Machine-learning estimates, not calculations

1. 4H-SiC, (K_i + N_C) complex: ML-HSE06 (remark: shallow levels aren't counted) (2+/0) level relative to the valence band maximum 2.68 eV
2. 2H-MoS2 [P63/mmc], C on Mo's site next to Mg on Mo's site: ML-estimated HSE06 pair binding energy (energy cost of separating the pair) for C_Mo^- + Mg_Mo^- ⇌ (C_Mo–Mg_Mo)^2- 0.99 eV
3. wurtzite GaN [P63mc], (F_i + Va_N) complex: ML-predicted HSE06 pair binding energy (energy cost of separating the pair) for Va_N^+ + F_i^+ ⇌ (Va_N–F_i)^2+ 2.65 eV
4. polar orthorhombic HfO2, diffusion of interstitial Pd, neutral: ML-predicted r2SCAN migration barrier 1.22 eV
5. diamond cubic Si, (Y_Si + B_Si) complex: surrogate HSE06 pair binding energy (energy cost of separating the pair) for B_Si^- + Y_Si^0 ⇌ (B_Si–Y_Si)^- 0.61 eV
6. beta-Ga2O3 [C2/m], (P_O + Ca_Ga) complex: ML-predicted HSE06 pair binding energy (energy cost of separating the pair) for Ca_Ga^- + P_O^+ ⇌ (Ca_Ga–P_O)^0 0.24 eV
7. zinc-blende SiGe [F-43m], Ba on Ge's site next to Pt on Si's site, an ordered alloy: ML-estimated HSE06 pair binding energy (energy cost of separating the pair) for EF at the VBM 1.01 eV
8. rutile SnO2 [P42/mnm], (Si_Sn + Ge_Sn) complex: ML-estimated HSE06 pair binding energy (energy cost of separating the pair) for EF at the CBM 0.06 eV